Estimates, from a fitted model

For each compound: ML-estimated band gap [eV]; ML-estimated volume per atom [Å³ per atom]
BeF4H12N2O2: 8.00 8.2
As2Se2.95S0.05: 1.89 26
K6Ta1.81Nb2.19Se22: 1.46 28
Ag2Ba2CoS2Se2: 1.44 24
Ba4Ga5Ag3Se13: 2.27 28
ReTe2Cl11.96F0.04: 1.82 28
BaO3Pt: 1.90 14.8
BO0.1As0.9: 1.56 13.7
Pr2Fe(PO4)3: 3.12 12.7
Cs2Sm0.92Nd0.08MoPO8: 3.35 18.2
Cu2S5Sr2Zr (C2/m): 1.44 21
Bi4Se3O3: 0.76 21
Bi0.1Yb0.9S: 1.19 23
ZrSe1.7Te0.3: 0.65 26
CaCo1.6In0.4O4: 1.41 10.2
Zn0.85Sr2Ni0.15TeO6: 4.10 12.5
CsGaS4Zn2 (Pmn21): 3.65 25
Ga0.8Sb1.2Te0.06: 0.65 28
KRbTe3Zr: 1.16 38
Sm1.8Tb0.2S3: 2.29 23
GaSOs: 1.20 16.4
Mo0.6W0.4Se0.56S1.44: 1.84 18.5
B2Cu2O5: 3.06 10.2
Ca0.25Sr0.75La2Cu2O6: 1.67 13.2